Estimates for ideal, clean interfaces

[surrogate r2SCAN+rVV10] cubic HfW2(100) on a body-centered cubic V(100) substrate: work of separation = 5.09 J/m2